Li2BaPt3 (space group P6/mmm), (10-11) facet by ML-DFT (r2SCAN) → O adsorption energy (r2SCAN) -0.7 eV
NbMoSn2 (space group P-3m1), (10-11) surface by ML-RPBE → E_ads(O) from RPBE -0.7 eV